| crystal | theory | remark | Ec(second layer) - Ec(first layer) [eV] |
|---|---|---|---|
| KNbO3–Sr0.5Pb0.5HfO3 heterointerface grown on PbHf0.75Sn0.25O3(001) | an ML model of a dielectric-dependent hybrid with spin–orbit coupling | this method failed a lab check | 2.10 |
| BaHf0.25Ti0.75O3–SrZrO3 heterointerface grown on PbSnO3(001) | an ML model of a dielectric-dependent hybrid with spin–orbit coupling | this method failed a lab check | 1.92 |
| LaAlO3–YScO3 heterointerface grown on Ba0.5Sr0.5TiO3(001) | an ML model of a dielectric-dependent hybrid with spin–orbit coupling | this method failed a lab check | 1.29 |
| SrZr0.25Sn0.75O3/Ba0.5Ca0.5SnO3 on SrTiO3(001) | an ML model of a dielectric-dependent hybrid with spin–orbit coupling | this method failed a lab check | -1.41 |
| PbZr0.25Sn0.75O3/BaTiO3 on PrScO3(001) | an ML model of a dielectric-dependent hybrid with spin–orbit coupling | this method failed a lab check | -0.61 |
| LaAl0.5Y0.5O3–SrZr0.5Sn0.5O3 heterointerface grown on BaHf0.25Ti0.75O3(001) | an ML model of a dielectric-dependent hybrid with spin–orbit coupling | this method failed a lab check | -0.48 |
| CaZrO3–La0.5Y0.5Al0.5Lu0.5O3 heterointerface grown on SrTiO3(001) | an ML model of a dielectric-dependent hybrid with spin–orbit coupling | this method failed a lab check | 1.31 |
| CaSn0.5Ti0.5O3–PbTiO3 heterointerface grown on K0.5Ag0.5Ta0.5Nb0.5O3(001) | an ML model of a dielectric-dependent hybrid with spin–orbit coupling | this method failed a lab check | -1.17 |
| NaSbO3–PbSnO3 heterointerface grown on PrScO3(001) | an ML model of a dielectric-dependent hybrid with spin–orbit coupling | this method failed a lab check | 1.40 |
| KNbO3–LaGa0.5In0.5O3 heterointerface grown on KTa0.25Nb0.75O3(001) | an ML model of a dielectric-dependent hybrid with spin–orbit coupling | this method failed a lab check | 2.38 |
| LaAl0.75Sc0.25O3–Ca0.5Pb0.5Hf0.25Ge0.75O3 heterointerface grown on NdGaO3(001) | an ML model of a dielectric-dependent hybrid with spin–orbit coupling | this method failed a lab check | -1.46 |
| Ca0.5Pb0.5TiO3/CaZr0.75Ti0.25O3 on SrTiO3(001) | an ML model of a dielectric-dependent hybrid with spin–orbit coupling | this method failed a lab check | 1.00 |
| LaGaO3–PbTiO3 heterointerface grown on CaTiO3(001) | an ML model of a dielectric-dependent hybrid with spin–orbit coupling | this method failed a lab check | -2.21 |
| β-Al1.25In0.25Ga0.5O3–β-Al0.5In0.25Ga1.25O3 heterointerface grown on β-Ga2O3(010) | an ML model of a dielectric-dependent hybrid with spin–orbit coupling | this method failed a lab check | -0.52 |
| YLuO3–CaSnO3 heterointerface grown on LaInO3(001) | an ML model of a dielectric-dependent hybrid with spin–orbit coupling | this method failed a lab check | -3.09 |
| β-Al0.25In0.25Ga1.5O3–β-Al0.5In0.5GaO3 heterointerface grown on β-Al0.25Ga1.75O3(−201) | an ML model of a dielectric-dependent hybrid with spin–orbit coupling | this method failed a lab check | -0.03 |